Estimates, from a fitted model

Columns: ML-estimated bulk modulus [GPa]; ML-estimated shear modulus [GPa]; ML-estimated coefficient of thermal conductivity [W/(cm K)]; ML-estimated melting point T_m [K]
Ca0.95Yb0.05Sn2 is 41 21.7 0.144 1000
CeBSn5 is 69 32.9 0.173 1100
europium iron hydride (Eu$_2$FeH$_6$) (Fm$\bar{3}$m, no. 225) is 50 34.6 0.0443 1100
LiCo$_3$Cu$_3$BrO$_9$ is 110 43.2 0.0284 1200
Lu2Pb6W3O18 is 80 39.9 0.0106 1500
chromium palladium oxide (CrPdO$_4$) (P2$_1$/c, no. 14) is 36 19.2 0.068 910
Nb2.6Ge1.4 is 180 102 0.178 2500
GeLa$_{10}$S$_2$Se$_{15}$ is 65 29.1 0.0092 1700